# Predictions of a model fitted to DFT for materials that may not exist (not simulated directly)

cubic Ca(100)/cubic PbSe(100) interface by ML-r2SCAN+rVV10 (remark: this method failed a lab check) -> work of separation (WoS) 1.57 J m-2
SmTiSbO6 (space group P312, No. 149) by ML-r2SCAN -> conduction-band effective mass 1.18 m_0
Mg2B2O5 (space group P-1) by ML-r2SCAN -> high-frequency dielectric constant 2.67
Cu3Hf on amorphous Al2O3 with 7 O/nm² between them by ML-r2SCAN (remark: a learned potential made the glass; this method failed a lab check) -> effective work function 4.48 eV